However they are worded, all statements below give machine-learned estimates of the named method's results, not calculations or measurements. Some random noise has been added.

For an interface between Zr3Si2 (U3Si2 type) and Ge(111) containing substitutional Sn on the Ge site (remark: an idealized interface), we find the ML-r2SCAN segregation energy per dopant atom to be about -0.68 eV.
Going by ML-r2SCAN, the segregation energy (dopant energy at the best interface site minus that inside the semiconductor) for one Sb atom in place of a host Si atom at the Mo3Ge/Si(111) interface (remark: an idealized interface) should be -0.7 eV.
At the ML-HSE06 level, the Eb (neutral pair from neutral constituents, positive = bound) for N at an interstitial site adjacent to Au at an interstitial site (N_i–Au_i) in cubic ZnTe is about 1.57 eV.
The predicted relaxed film-substrate work of separation for In(101) bonded to C49-structured ZrSi2(001) with B at 0.55 monolayer coverage in between (remark: not checked against measurements), using ML-r2SCAN, is 0.8 J m⁻².
If you need the association energy (neutral pair from neutral constituents, positive if bound) for the (W<sub>i</sub>–Zr<sub>i</sub>) defect complex in CuAu-type In<sub>0.5</sub>Ga<sub>0.5</sub>As (alloy in an ordered configuration), ML-HSE06 gives 2.0 eV.
Here the relaxed work of adhesion for ζ-Fe2N-structured W2C(111) coated with Au(111), with F at 1/2 monolayer coverage at the boundary (remark: not checked against measurements) is given by ML-r2SCAN as 0.5 J m⁻².
Modelling an O-for-F substitution adjacent to Nb at an interstitial site in cubic CaF₂ with ML-HSE06, one finds that the pair binding energy (neutral defects, positive = bound) is 7.3 eV.
